Approximate values: calculated results with some random noise added.

For F on O's site next to a vacancy of Sr in tetragonal SrTiO3 (I4/mcm) (remark: sensitive to the host's soft mode; the perfect host can distort, which the reference lacks), approximate DFT-HSE06 gives the binding energy of the complex (F_O¹⁺ + V_Sr²⁻ -> (F_O–V_Sr)¹⁻, isolated defects minus complex) as about -0.3 eV.
With approximate HSE06 with spin–orbit coupling, the Ec(In₀.₂₅Al₀.₂₅Ga₀.₅As) - Ec(In₀.₄₃₇₅Al₀.₅₆₂₅P) for InₓAl₁₋ₓP (x = 0.4375)/In₀.₂₅Al₀.₂₅Ga₀.₅As (substrate: GaAs(110)) is 0.11 eV.
The segregation energy at the most favourable site that approximate DFT-r2SCAN assigns to K in Al at 850 K is -2.18 eV.
Approximate r2SCAN (VASP, relaxed, k points: 4, spin orbit: False) puts the n-SBH change for Sn in a void of the film (site 1, with 4 Ti and 5 Si as neighbours) at a contact of amorphous Ti0.50Si0.50 on Si, sample 23 at about -0.16 eV.
Result for migration of the chlorine interstitial in zinc-blende ZnS (+1 charge state), approximate DFT-r2SCAN level, migration barrier for 3D diffusion: about 0.6 eV.
Question: For the complex formed by a hafnium atom occupying a zirconium lattice site and a carbon atom occupying an oxygen lattice site in m-ZrO₂, what is the binding energy of the complex (neutral pair from neutral constituents, isolated defects minus complex) in approximate DFT-HSE06? Answer: 0.2 eV.
In the case of the complex formed by bismuth on a lattice site and bismuth on a lattice site in Ge, the binding energy of the complex (neutral pair from neutral constituents, isolated defects minus complex) from approximate DFT-HSE06 is 0.47 eV.
We report the approximate HSE06 with spin–orbit coupling n-SBH change for a-Ti₀.₅₀Si₀.₅₀/Si interface model 8 with Ga_Si in plane 5 (site 3, 4 Si in the first shell) as about 1.28 eV.
Within the approximate DFT-r2SCAN approximation, the migration barrier along [0 0 1] for migration of the calcium interstitial in α-quartz SiO₂ (+2 charge state) takes the value about 0.83 eV.
The approximate DFT-r2SCAN value of the segregation energy at the most favourable site for Ag dissolved in Ru at 550 K is -1.05 eV.
In the approximate r2SCAN (Ansatz, on a learned potential's structure, grain ang: 14, mesh ang: 45, relaxed ang: 10) description of a Σ17(410) grain boundary in Cu with O for its roomy atom, the E_seg per defect is about -1.1 eV.
When the complex formed by a tantalum atom occupying a hafnium lattice site and a scandium atom occupying a hafnium lattice site in ferroelectric orthorhombic HfO₂ is treated with approximate DFT-HSE06, the binding energy of the complex (neutral pair from neutral constituents, isolated defects minus complex) is 4.1 eV.
We report the approximate DFT-HSE06 metastable E_CBM - E(0/1+) for an interstitial sodium atom in alpha-quartz SiO₂ as 0.6 eV.
The short answer is that the approximate dielectric-dependent hybrid with spin–orbit coupling Ec(CaHfO₃) - Ec(K₀.₅Ag₀.₅NbO₃) for KₓAg₁₋ₓNbO₃ (x = 0.5)/CaHfO₃ (substrate: SrTiO₃(001)) (remark: this method failed a lab check: barrier for electrons) is about 3.4 eV.
The table lists the approximate HSE06 with spin–orbit coupling segregation energy ΔE_seg vs. bulk for Sn in a void on the film side of the a-Ti₀.₅₀Si₀.₅₀/Si interface (wide sample 7, site 2, coordinated by 3 Ti and 6 Si) as about 0.1 eV.
Modelling orthorhombic MgB₇(001) covered by rhombohedral HgIn(01-12) (remark: this method failed a lab check: work of separation) with approximate r2SCAN+rVV10, one finds that the work of separation is about 2.00 J m-2.
Density functional theory with approximate DFT-r2SCAN puts the binding energy between a solute atom and a vacancy (positive if favourable) for Ga migration by the vacancy mechanism in Nb (Im-3m, bcc, on Nb's site, paired with a vacancy of Nb) at 0.4 eV.
